Estimates, from a fitted model

Columns: ML-estimated atomic volume Ω [Å³]; ML-estimated Debye temperature [K]; ML-estimated total thermal conductivity [W/mK]
K5Ag3GeSe6 is 28.7, 170, 0.47
Ir0.92Rh0.08ZnFe2 is 13.17, 325, 14
K2H4ReO6 is 13.29, 249, 1.3
LiGaH12O4 (Pca21) is 9.34, 331, 1.9
RbAlBr4 is 36.1, 122, 0.49
SrMn2O5 is 11.99, 467, 3.5
CsP4ClO6 (P6/mmm) is 18.74, 255, 2.7
TeSeO is 21.5, 193, 1.8